Approximate values: calculated results with some random noise added.

Checked the approximate r²SCAN unrelaxed work of separation for Fe3Zr deposited on amorphous ZrO2 (remark: a learned potential made the glass) and got 3.54 J/m².
With the approximate r²SCAN functional, the unrelaxed work of separation for crystalline Ta3MoC4 deposited on amorphous Al2O3 (remark: a learned potential made the glass) works out to 0.92 J/m².
Modelling crystalline Ir3Hf deposited on amorphous ZrO2, with 4.5 O/nm² at the interface (remark: a learned potential made the glass) with approximate r²SCAN, one finds that the unrelaxed work of separation is about 4.4 J/m².
Here the unrelaxed work of separation for monolayer ZrSe3 on Pt(111) (remark: the sheet didn't stay whole) is given by approximate r2SCAN+rVV10 as about 2.41 J/m².
The approximate r²SCAN unrelaxed work of separation for largely disordered TcY deposited on amorphous Al2O3 (remark: a learned potential made the glass) is about 4.4 J/m².
We report the approximate r2SCAN+rVV10 unrelaxed work of separation for monolayer TiS3 on Cr(110) (remark: the sheet didn't stay whole) as about 4.82 J/m².
Modelling crystalline Ag3Mo deposited on amorphous HfO2 (remark: a learned potential made the glass) with approximate r²SCAN, one finds that the unrelaxed work of separation is 0.68 J/m².
For CoOs deposited on amorphous HfO2 (remark: a learned potential made the glass), we find the approximate r²SCAN unrelaxed work of separation to be about 2.47 J/m².
If approximate r²SCAN is used for Zr3Ru deposited on amorphous HfSiO4 (remark: a learned potential made the glass), the resulting unrelaxed work of separation is about 2.80 J/m².
The predicted unrelaxed work of separation for Ta3Zn deposited on amorphous ZrO2 (remark: a learned potential made the glass), using approximate r²SCAN, is 2.5 J/m².
System: Ca3Co deposited on amorphous HfSiO4 (remark: a learned potential made the glass); functional: approximate r²SCAN; unrelaxed work of separation: about 2.5 J/m².
What does approximate r²SCAN give for the unrelaxed work of separation of Lu3Ga deposited on amorphous Al2O3 (remark: a learned potential made the glass)? 3.9 J/m².
For the unrelaxed work of separation for crystalline HfZrN2 deposited on amorphous Al2O3, with 7 O/nm² at the interface (remark: a learned potential made the glass), the approximate r²SCAN value is 4.18 J/m².
